Approximate values from a learned model for real and hypothetical materials

| crystal | space group | case | theory | remark | result |
|---|---|---|---|---|---|
| K3PaTe4 | #215 | (110) slab | ML-r²SCAN+rVV10 | - | surface energy 0.28 J m⁻² |
| Ag3NbSe2S2 | #35 | Mo_Nb center | ML-HSE06 | further charges may be stable | donor level (+/0) above E_v 0.77 eV |
| LiRhZn2 | Fm-3m | (210) surface | ML-PBEsol | - | vacuum work function 3.86 eV |
| Ce (001)/Li2O (111) (antifluorite structure) | - | - | ML-r²SCAN+rVV10 with HSE06 band edges | - | E_c − E_F at the interface 3.12 eV |